orthorhombic LiFeSiO4 in No. 62, (0 1 0) face / ML-r²SCAN / ionization potential 6.03 eV
orthorhombic LiNi7O8 in No. 65, (1 1 0) face / ML-r²SCAN / ionization potential 4.57 eV
monoclinic Al2SnO5 in No. 15, (0 0 1) face / ML-r²SCAN / ionization potential 6.93 eV
hexagonal Ca3PN in No. 194, (10-10) face / ML-r²SCAN / ionization potential 3.37 eV
orthorhombic YFeO3 in No. 62, (1 0 0) face / ML-r²SCAN / ionization potential 5.58 eV
monoclinic Sc5Cl8 in No. 12, (1 0 0) face / ML-r²SCAN+rVV10 / ionization potential 4.02 eV
cubic CaBr2 in No. 225, (1 1 1) face / ML-r²SCAN / ionization potential 7.30 eV
tetragonal Ba4Mn2As2Te3 in No. 139, (2 1 3) face / ML-r²SCAN+rVV10 / ionization potential 3.59 eV
Sb(GeO3)Cl in Pnma, (100) surface / ML-r²SCAN+rVV10 / ionization potential 7.38 eV
tetragonal LiGa2AgPtS6 in No. 82, (1 0 0) face / ML-r²SCAN+rVV10 / ionization potential 5.91 eV
monoclinic Ca2MgAsP in No. 12, (0 0 1) face / ML-r²SCAN / ionization potential 3.52 eV
monoclinic NaAlSi3O8 in No. 15, (1 0 0) face / ML-r²SCAN / ionization potential 6.76 eV
monoclinic Th10Sn3O26 in No. 13, (1 0 0) face / ML-r²SCAN / ionization potential 5.94 eV
GdTa3O9 in Pnma, (001) surface / ML-r²SCAN / ionization potential 6.50 eV
orthorhombic CaMgIn2O5 in No. 55, (2 1 1) face / ML-r²SCAN / ionization potential 5.54 eV
rhombohedral Cs4MgI6 in No. 167, (11-20) face / ML-r²SCAN / ionization potential 5.39 eV